Estimates, from a fitted model

Columns: ML-estimated C_12 [GPa]; ML-estimated thermal conductivity [W/mK]
V0.3Nb0.7: 130 24.0
PrEuO3: 80 3.49
Ru0.6Pt0.4: 210 74
PbMg0.6Nb0.4O3: 77 1.52
Mo3Sb5.09Te1.91: 72 4.29